Learned estimates of DFT results for real and hypothetical materials

RaTaTm3 (P63/mmc) was studied in ML-DFT (r2SCAN), where its modulus of elasticity in shear equals 21.1 GPa.

Within ML-DFT (r2SCAN), Ag4GaRuO6 (C2) is found to have a CBM effective mass of 2.36 mₑ.